| crystal | symmetry | case | functional | result |
|---|---|---|---|---|
| RhPd3Si2 | Pn-3m | (100) surface | an ML model of the study of adsorption in HSE06 (starting from r2SCAN's structures) | HCOO adsorption energy (HSE06) -1.56 eV |
| Ti$_5$TaN$_5$ (titanium tantalum nitride) | C2/m | (010) facet | ML-r²SCAN | adsorption energy E$_{ads}$ of H at the r2SCAN level -0.63 eV |
| intermetallic PtPd$_2$ | Pa$\bar{3}$ | (100) facet | ML-RPBE | C adsorption energy (RPBE) 2.07 eV |
| intermetallic YZn$_{11}$Al | C2/m | (001) facet | ML-RPBE | H adsorption energy (RPBE) 0.02 eV |